tetragonal Ba2SnO4 (001)/trigonal SrMg2As2 (10-11) stack / ML-r²SCAN+rVV10 with HSE06 band edges / VBO (Ba2SnO4 relative to SrMg2As2) -2.78 eV
Y3ReO in Cmcm, (130) surface / ML-r2SCAN meta-GGA / vacuum work function 3.10 eV
triclinic HfZr3O8 in No. 1, magnesium on the hafnium site, at the defect's most favorable μ limit / ML-r²SCAN with HSE06 band edges (remark: further charges may be stable) / formation energy for EF in the middle of the band gap 0.39 eV
cubic RbBiS2 in No. 227 / ML-HSEsol / low-frequency dielectric constant 67
tetragonal SrRhAgGe in No. 129, rhodium vacancy diffusion, path: the easiest / ML-r²SCAN on a learned potential's paths / Em 1.63 eV
triclinic Cs6KAg2SbSe3S3 in No. 2, sulfur antisite on the antimony site / ML-HSE06 hybrid DFT (remark: further charges may be stable) / trap level Et − Ev (+1/0) 0.65 eV
glassy ZnO–WO3–In2O3–Ga2O3 (85.1 mol% ZnO, 12.3 mol% WO3, 1.5 mol% In2O3, 1 mol% Ga2O3) / ML-r2SCAN meta-GGA (remark: a learned potential made the glass) / static dielectric constant ε0 14.3
Nb5In2Si3 in R-3m, (01-12) surface / ML-r2SCAN meta-GGA / vacuum work function 4.25 eV
In2TeS2 in I41md, neutral S vacancy, S-rich / ML-r²SCAN+rVV10 / energy of formation 2.06 eV
Fm-3m Pt(110) on Fm-3m RaF2(111) / ML-r²SCAN+rVV10 with HSE06 band edges (remark: this method failed a lab check) / n-type barrier height 3.62 eV
Fm-3m KF(100) on P-4m2 AlInP2(112) [zincblende (110)], fit 3 / ML-r²SCAN+rVV10 with HSE06 band edges / VBO (KF relative to AlInP2) -3.89 eV
rhombohedral Ca4Ag2Sn(01-15) slab in No. 166 / ML-r2SCAN meta-GGA / vacuum work function 2.94 eV
Mn3In/a-Al2O3 interface / ML-r2SCAN meta-GGA (remark: a learned potential made the glass; this method failed a lab check) / effective workfunction Φ_eff 4.23 eV
RhTe2 on Si(001), with segregated Er / ML-r²SCAN with HSE06 band edges (remark: this method failed a lab check; 4f levels left out) / n-type barrier height 0.36 eV
monoclinic Zn2PbAlF9 in No. 15, evaluated at temperature T = 300 K / ML-r²SCAN+rVV10 / isotopically pure lattice thermal conductivity 1.47 W/(m·K)
Ni alloyed with Hg (T = 850 K) / ML-r2SCAN meta-GGA / Gibbs free energy of grain boundary segregation -0.78 eV
orthorhombic NdScSi2 in No. 63 / ML-r2SCAN meta-GGA (remark: 4f levels left out) / predicted energy band gap 0.00 eV
Nb (110)/Sc2Si2O7 (110) (thortveitite structure) / ML-r²SCAN+rVV10 with HSE06 band edges / n-type barrier height 1.55 eV
Cd5TeS4 in P-4m2, interstitial Te / ML-HSE06 hybrid DFT (remark: further charges may be stable) / trap level Et − Ev (+1/0) 0.31 eV
hexagonal CeVSnPd in No. 194 / ML-r2SCAN meta-GGA / ΔHf -0.59 eV per atom
monoclinic Ca5Si2Ge3Se6S8 in No. 5 / ML-r2SCAN meta-GGA / electronic part of the relative permittivity at the r²SCAN level 5.67
interface of CaSnO3 with LaSc0.25Y0.75O3 on La0.5Y0.5ScO3(001) / an ML model of a dielectric-dependent hybrid + SOC (remark: this method failed a lab check) / VBO (CaSnO3 relative to LaSc0.25Y0.75O3) -0.83 eV
Ti6Nb5Pt in Immm / ML-r2SCAN meta-GGA / free-carrier plasma frequency 4.03 eV
trigonal Sb2Te (0001)/tetragonal ZrO2 (001) / ML-r²SCAN+rVV10 with HSE06 band edges (remark: this method failed a lab check) / n-type barrier height 1.41 eV